According to ML-DFT-r2SCAN, Ho<sub>3</sub>Ni<sub>6</sub>Ti<sub>2</sub> (R-3m) has a shear modulus of 51 GPa.
At the ML-r2SCAN+rVV10 level, SrMn<sub>2</sub>Sb<sub>2</sub> (I4/mmm) (T = 300 K) shows an isotopically pure lattice thermal conductivity of 1.9 W/(m K).
According to ML-DFT-HSE06, CaCd2BeO4 (Pnnm) has a predicted band gap of 2.6 eV.
According to ML-DD-RSH-CAM, a substitutional Ag impurity at the C site in C<sub>12</sub>H<sub>7</sub>NO<sub>3</sub> (P-1) (remark: further charges may be stable) has a transition level above valence band (0/-1) of 2.7 eV.